ML-DFT-r2SCAN gives the (10-1) surface of Ce3ZnSbAs2S4 in Pc (from the bulk band edges) an ionization energy of 4.28 eV.

ML-DFT-HSE06 predicts that the (112̄2) surface of As2 Ca1 O6 in P3̄1m (from the bulk band edges) has an ionization energy of 9.03 eV.

ML-DFT-HSE06 predicts that the (011̄2) surface of Ba2 Nd1 O6 Sb1 in R3̄ (from the bulk band edges) (remark: 4f levels left out) has an ionization energy of 5.23 eV.

ML-DFT-HSE06 predicts that the (100) surface of Mg1 Ra2 S3 in Imm2 (from the bulk band edges) has an ionization energy of 5.09 eV.

ML-DFT-HSE06 gives the (103) surface of CaMgF4 in I41/a (from the bulk band edges) an ionization energy of 10.33 eV.

ML-r2SCAN+U gives the (130) surface of Mn2FeO3(ClO4) in Cm (from the bulk band edges) an ionization energy of 7.34 eV.

ML-DFT-r2SCAN gives the (100) surface of Ag6 Al1 B2 Ga3 O12 in Pm (from the bulk band edges) an ionization energy of 5.63 eV.

ML-DFT-HSE06 predicts that the (311̄) surface of Ag5 Ba2 S6 Sc1 in C2/m (from the bulk band edges) has an ionization energy of 5.10 eV.

ML-DFT-r2SCAN predicts that the (010) surface of La3 O6 Sc1 in Cmc2₁ (from the bulk band edges) has an ionization energy of 5.69 eV.

ML-r2SCAN+U predicts that the (110) surface of F3 Ni1 Rb1 in Pm3̄m (from the bulk band edges) has an ionization energy of 8.19 eV.

ML-r2SCAN+rVV10 predicts that the (201) surface of Al4 Ga1 P5 in P2₁ (from the bulk band edges) has an ionization energy of 5.86 eV.

ML-DFT-r2SCAN gives the (011) surface of O8 Pb1 Pt1 Th2 in P1 (from the bulk band edges) an ionization energy of 6.05 eV.